Estimates, from a fitted model

# ML-estimated Debye temperature [K]; ML-estimated linear expansion coefficient [ppm/K]; ML-estimated bulk modulus K [GPa]
Ti0.1Hf0.9Fe2 intermetallic: 387 10 172
TiSnRu2 intermetallic: 444 8 221
Mg2.99Sm0.01Sb1.5P0.5: 253 20 43.7
La3TeSb5: 223 14 62
Al2GeO5: 723 7.3 155
HoGa2Co2Ni3 intermetallic: 322 14 139
Sr2FeReO6: 404 9 174
TmRu4Sb12 (thulium ruthenium antimonide): 263 10 102
Nb2InSc0.1C0.9 (niobium indium scandium carbide) (P63/mmc, No. 194): 406 9 165
DyPS2N: 294 10 61
CaZrBi intermetallic: 216 13 57
Te2Pd0.55Au0.45: 186 13 54
NaCl0.97Br0.03: 308 41 24.9
CaLi2SnSe4: 222 18 33.2
CaFe4P12 (calcium iron phosphide): 685 9 148
MnPtP (manganese platinum phosphide): 250 11 136
Ho1.98Sm0.02O3 (holmium samarium oxide): 388 8 149
C2CaCo2: 483 11 121
H7Si2NClF: 244 30 10.1
HfCu4.5Ag0.5: 308 13 147
Sr2Ge2Sb2OF2: 225 19 48.1
R-3m K0.7Li0.3Al0.3Co0.5Ni0.2O2: 437 14 89
S8V7: 442 14 109
LiScSe2: 302 18 47.6